compound & symmetry & method & theoretical density [g/cm^3] \\
\hline
Na$_2$ScSbSe$_4$ & P2/m & ML-r²SCAN+rVV10 & 4.6 \\